To the reader: each result here is what a machine-learned model estimates the named functional would give, not a calculation or measurement. Some random noise has been added.

Result for the C–Fe complex (C$_{i}$–Fe$_{i}$) in Si (silicon), estimated HSE06 level, binding energy of the complex (isolated defects minus complex) for neutral defects: about 1.2 eV.
Here the interstitial trapping energy (energy before capture minus energy after, neutral charge states throughout) for diamond cubic Si containing niobium at an interstitial site attached to a cluster of four Ge substituted next to a vacancy is given by estimated HSE06 as 2.65 eV.
Q: What is the estimated HSE06 binding energy (positive if they attract) (between neutral defects) for the complex formed by vanadium in an interstitial position and a substitutional Mn dopant in diamond-cubic Ge? A: about 3.1 eV.
Turning to the complex formed when a single titanium interstitial joins a vacancy with two N on neighbouring lattice sites in α-germanium, the estimated HSE06 trap binding energy (last interstitial only, all species neutral, positive if trapped) amounts to 4.0 eV.
Density functional theory with estimated HSE06 puts the binding energy (positive if they attract) (between neutral defects) for the complex formed by the vanadium interstitial and Si-site Na in zinc-blende Si0.5Ge0.5 (ordered alloy phase) at about 2.1 eV.
For the Sr–W complex (Sr_Ge–W_i) in Ge, estimated HSE06 gives the binding energy Eb (positive if bound) for neutral defects as about 2.13 eV.
If you need the E_bind (positive = bound) for neutral pair from neutral constituents for Zr on Si's site next to interstitial Li in diamond cubic Si (Fd-3m), estimated HSE06 gives 0.89 eV.
[estimated HSE06] The binding energy (energy released on pairing) for neutral pair from neutral constituents for an Au$_\text{Si}$-O$_\text{Ge}$ pair in zincblende Si$_{0.5}$Ge$_{0.5}$ (ordered arrangement of the alloy atoms) is 1.3 eV.
Estimated HSE06 pair binding energy for neutral defects (positive = bound) for a complex of interstitial Pt and interstitial W in diamond cubic Si (Fd-3m): about 1.3 eV.
